Predictions of a model fitted to DFT for known or invented materials:

With ML-r2SCAN+rVV10, we obtain for Cs3Li(TeO3)2 in P-3m1 a CBM effective mass of 1.72 mₑ. With ML-r2SCAN+rVV10, we obtain for amorphous aluminum silicon oxynitride (Al0.59Si0.41O0.682N0.682) (remark: a learned potential made the glass) a formation energy per atom of -2.11 eV per atom.